GeBe4 (I4/mmm, no. 139), (213) facet
functional: ML-DFT (r2SCAN)
work function Φ: 4.5 eV

RhTiGe (Pnma, no. 62), (112) facet
functional: ML-DFT (r2SCAN)
work function Φ: 4.5 eV